Estimated by a model fitted to DFT

crystal  symmetry  case  method  remark  result
h-BN  -  interstitial Co complexed with interstitial C  estimated DFT-HSE06  -  pairing energy for neutral defects (positive = bound) 3.98 eV
monoclinic ZrO2  -  interstitial H complexed with a W-on-Zr substitution  ML-estimated DFT-HSE06  -  pairing energy for W_Zr[1−] + H_i[1−] ⇌ (W_Zr–H_i)[2−] (positive = bound) 0.04 eV
zinc-blende GaAs  F-43m, no. 216  Na-on-Ga substitution complexed with a Cu-on-Ga substitution  ML-DFT-HSE06  -  pairing energy for Cu_Ga[2−] + Na_Ga[2−] ⇌ (Cu_Ga–Na_Ga)[4−] (positive = bound) -1.1 eV
hexagonal La2O3  -  As hopping between interstitial positions, +1 charge state  surrogate DFT-r2SCAN  -  migration barrier 0.97 eV
zircon-type HfSiO4  -  Au hopping between interstitial positions, +2 charge state  estimated DFT-r2SCAN  -  migration barrier 0.62 eV
3C-SiC  F-43m, no. 216  Mo-on-Si substitution complexed with a Mg-on-C substitution  ML-DFT-HSE06  -  pairing energy for Mg_C[0] + Mo_Si[1+] ⇌ (Mg_C–Mo_Si)[1+] (positive = bound) 2.18 eV
zinc-blende CdTe  -  migration of the Ge_Cd–V_Cd pair, neutral  ML-DFT-r2SCAN  -  migration barrier 1.6 eV
InGaZnO4  P2/m  Sr on In's site next to Y on In's site, an ordered alloy  estimated DFT-HSE06  -  pairing energy for Sr_In[1−] + Y_In[0] ⇌ (Sr_In–Y_In)[1−] (positive = bound) 0.04 eV
zinc-blende GaP  -  N hopping between interstitial positions, -2 charge state  estimated DFT-r2SCAN  -  migration barrier 1.31 eV
β-Ga2O3  -  Pd hopping between interstitial positions, +2 charge state  ML-predicted DFT-r2SCAN  -  migration barrier 0.78 eV
α-Al2O3  R-3c, no. 167  interstitial F complexed with a N-on-O substitution  ML-estimated DFT-HSE06  -  pairing energy for N_O[1+] + F_i[0] ⇌ (N_O–F_i)[1+] (positive = bound) 2.18 eV
anatase TiO2  I41/amd, no. 141  interstitial K complexed with interstitial F  ML-estimated DFT-HSE06  -  pairing energy for F_i[1+] + K_i[1+] ⇌ (F_i–K_i)[2+] (positive = bound) 0.15 eV
bixbyite In2O3  Ia-3, no. 206  missing In atom complexed with a Be-on-In substitution  ML-predicted DFT-HSE06  -  pairing energy for Be_In[0] + V_In[0] ⇌ (Be_In–V_In)[0] (positive = bound) 1.2 eV
wurtzite AlN  -  Li-on-Al substitution complexed with a Cd-on-Al substitution  surrogate DFT-HSE06  -  pairing energy for Cd_Al[1−] + Li_Al[1−] ⇌ (Cd_Al–Li_Al)[2−] (positive = bound) -0.21 eV
Ge-I  -  interstitial vanadium complexed with substitutional Sn  estimated DFT-HSE06  shallow levels aren't counted  (2+/1+) level relative to the valence band maximum 0.25 eV
zircon-type ZrSiO4  -  Bi hopping between interstitial positions, +5 charge state  surrogate DFT-r2SCAN  -  migration barrier 1.76 eV
ferroelectric orthorhombic HfO2  -  C-on-O substitution complexed with an Ag-on-Hf substitution  ML-predicted DFT-HSE06  -  pairing energy for EF at the CBM (positive = bound) -0.87 eV
beta-Si3N4  P63/m  B on Si's site next to La on Si's site  surrogate DFT-HSE06  -  pairing energy for EF at the VBM (positive = bound) 1.51 eV
c-Si  -  interstitial Co complexed with substitutional Mg  ML-predicted DFT-HSE06  -  pairing energy for EF at the CBM (positive = bound) 1.26 eV
HfZrO4  Pc  Be on Hf's site next to In on Zr's site, an ordered alloy  ML-estimated DFT-HSE06  -  pairing energy for Be_Hf[1+] + In_Zr[0] ⇌ (Be_Hf–In_Zr)[1+] (positive = bound) 1.17 eV
molybdenite (MoS2)  P63/mmc, no. 194  interstitial F complexed with a Cl-on-S substitution  ML-estimated DFT-HSE06  shallow levels aren't counted  (0/1−) level relative to the valence band maximum 1.36 eV
zinc-blende InP  F-43m  K on In's site next to a vacancy of In  estimated DFT-HSE06  -  pairing energy for EF at the VBM (positive = bound) 1.76 eV
bixbyite Sc2O3  -  F hopping between interstitial positions, -1 charge state  ML-DFT-r2SCAN  -  migration barrier 1.6 eV
wurtzite GaN  -  Y-on-Ga substitution complexed with a F-on-N substitution  ML-estimated DFT-HSE06  shallow levels aren't counted  (2+/0) level relative to the valence band maximum 2.54 eV